Surrogate-model predictions

{"formula": "CuAu-I ordered InGaAs2", "sg": "P-4m2, tetragonal", "case": "complex of a substitutional Al impurity at the Ga site and a substitutional Al impurity at the Ga site, ordered alloy phase", "xc": "ML-HSE", "pair binding energy (neutral defects, positive if bound) [eV]": -0.06}
{"formula": "theta-Al2O3", "case": "complex of a substitutional P impurity at the O site and a substitutional Ni impurity at the Al site", "xc": "estimated HSE", "pair binding energy (neutral defects, positive if bound) [eV]": 2.57}
{"formula": "wurtzite GaN", "sg": "P63mc", "case": "Fe on Ga's site next to I on N's site", "xc": "surrogate HSE", "remark": "shallow levels aren't counted", "(+1/+2) CTL above the VBM [eV]": 1.32}
{"formula": "zinc-blende GaAs", "sg": "F-43m", "case": "O on As's site next to Re on Ga's site", "xc": "ML-estimated HSE", "pair binding energy (neutral defects, positive if bound) [eV]": 0.83}
{"formula": "ZrO2", "sg": "P2_1/c, monoclinic", "case": "interstitial Fe (Fe_i) diffusion, monoclinic, q = +1", "xc": "ML-predicted r²SCAN", "migration barrier [eV]": 2.72}
{"formula": "zinc-blende SiGe", "case": "complex of K in an interstitial position and a substitutional Ga impurity at the Si site, ordered alloy phase", "xc": "ML-predicted HSE", "pair binding energy (neutral defects, positive if bound) [eV]": 1.55}
{"formula": "HfO2", "sg": "P21/c", "case": "Ti migration by the interstitial mechanism, monoclinic, charge +1", "xc": "surrogate r²SCAN", "migration barrier [eV]": 2.86}
{"formula": "HfSiO4", "sg": "I41/amd", "case": "Sb on Hf's site next to interstitial N", "xc": "surrogate HSE", "remark": "shallow levels aren't counted", "(+2/+3) CTL above the VBM [eV]": 1.3}
{"formula": "tetragonal rutile SnO2", "case": "complex of H in an interstitial position and a substitutional Sc impurity at the Sn site", "xc": "ML-estimated HSE", "remark": "shallow levels aren't counted", "(0/+1) CTL below the CBM [eV]": 2.39}
{"formula": "CdTe", "sg": "F-43m", "case": "Ar migration by the interstitial mechanism, zinc-blende, charge 0", "xc": "estimated r²SCAN", "migration barrier [eV]": 0.76}
{"formula": "HfZrO4", "sg": "Pc, monoclinic", "case": "complex of a substitutional Sr impurity at the Hf site and a substitutional Se impurity at the O site, ordered alloy phase", "xc": "ML-estimated HSE", "pair binding energy (Se_O^{+4} + Sr_Hf^{0} ⇌ (Se_O–Sr_Hf)^{+4}, positive if bound) [eV]": 2.61}
{"formula": "diamond cubic Si", "sg": "Fd-3m, cubic", "case": "complex of a substitutional Pd atom and a substitutional Ag atom", "xc": "surrogate HSE", "pair binding energy (Ag_Si^{0} + Pd_Si^{+1} ⇌ (Ag_Si–Pd_Si)^{+1}, positive if bound) [eV]": 1.55}
{"formula": "2H-WS2", "sg": "P63/mmc", "case": "C on S's site next to Fe on W's site", "xc": "ML-HSE", "pair binding energy (C_S^{0} + Fe_W^{-2} ⇌ (C_S–Fe_W)^{-2}, positive if bound) [eV]": 0.13}
{"formula": "bixbyite In2O3", "sg": "Ia-3, cubic", "case": "complex of a substitutional P impurity at the In site and a substitutional Ni impurity at the In site", "xc": "estimated HSE", "pair binding energy (Ni_In^{-1} + P_In^{+2} ⇌ (Ni_In–P_In)^{+1}, positive if bound) [eV]": 1.06}
{"formula": "wurtzite AlN", "case": "complex of a substitutional Ta impurity at the Al site and a substitutional P impurity at the Al site", "xc": "ML-estimated HSE", "remark": "shallow levels aren't counted", "(−2/−1) CTL above the VBM [eV]": 5.06}
{"formula": "cubic Sc2O3", "sg": "Ia-3, cubic", "case": "complex of a native Sc interstitial and a substitutional S impurity at the O site", "xc": "ML-estimated HSE", "remark": "shallow levels aren't counted", "(+2/+3) CTL above the VBM [eV]": 4.17}